| crystal | space group | functional | absorptive part of the interband relative permittivity at 5 eV |
|---|---|---|---|
| Np2Nb2Sn2Te5Se2 | P-1 | ML-r2SCAN | 9.9 |
| TaCo4Ir | C2/m | ML-r2SCAN | 9.8 |
| MgTiCu2 | Fm-3m | ML-r2SCAN | 9.6 |
| SrV3ZnBi | P63/mcm | ML-r2SCAN | 7.47 |
| MgIrIn | P42/mnm | ML-r2SCAN | 8.14 |
| La4AuSeS2 | P2/m | ML-r²SCAN+rVV10 | 6.19 |
| Ba2Ir3Ge5 | Ibam | ML-r2SCAN | 9.2 |
| Ti3IrPdAlZn3 | P-6 | ML-r2SCAN | 10.4 |
| NaTa7Nb2C9 | Fm-3m | ML-r2SCAN | 10.4 |
| SrCa2F | Fd-3m | ML-r²SCAN+rVV10 | 1.34 |
| Sn6PS3Se2 | C2/m | ML-r²SCAN+rVV10 | 5.06 |
| YAgSn | Pnma | ML-r2SCAN | 7.58 |
| Sr4Fe2Ru | I-42d | ML-r2SCAN | 2.64 |
| NbCoIn | P-62m | ML-r2SCAN | 9.5 |
| WRh9Ga2 | P4/mmm | ML-r2SCAN | 7.00 |
| Zr3SiC | Cmcm | ML-r2SCAN | 9.7 |
| Sc5Mn4Au | P4/mmm | ML-r2SCAN | 7.33 |
| Np2N3 | Ia-3 | ML-r2SCAN | 7.40 |
| V2Cr2Mn | Cmcm | ML-r2SCAN | 9.9 |
| Ir4SiTeS2 | P-6m2 | ML-r2SCAN | 9.4 |
| Ni2PTe2 | P63/mmc | ML-r²SCAN+rVV10 | 6.87 |
| LaHf2Cu3Sn2Pt2 | P-6m2 | ML-r2SCAN | 10.1 |
| NiCu6Zn5 | Immm | ML-r2SCAN | 6.16 |
| VTeRh2 | P4/mmm | ML-r2SCAN | 8.37 |
| Sr3VP4Pd4Pt5 | P21/m | ML-r2SCAN | 6.48 |
| Y2RuCu | P4/mmm | ML-r2SCAN | 8.44 |
| RhPtIn2 | P4/mmm | ML-r2SCAN | 8.8 |
| ZrCu2Au6 | C2/m | ML-r2SCAN | 6.94 |
| HfPtZn2 | Cmcm | ML-r2SCAN | 9.1 |
| Sc2Hf3N4 | Immm | ML-r2SCAN | 4.99 |
| ZnGaB2MoPt5 | P-6m2 | ML-r2SCAN | 9.4 |
| Sc5TiAl4 | P4/mmm | ML-r2SCAN | 6.00 |